Estimates, from a fitted model

K₂Mo₂S₇ (RT): ML-estimated formation enthalpy = -0.83 eV atom⁻¹